Rough figures, taken from calculations and perturbed at random

zinc-blende ZnS, vacancy-mediated Se diffusion on the S sublattice, +2 charge state by approximate r2SCAN → E_mig for 3D diffusion 1.72 eV
TiO2 [I41/amd], Pd migration by the interstitial mechanism, anatase, charge +2 by approximate r2SCAN → E_mig for 3D diffusion 1.24 eV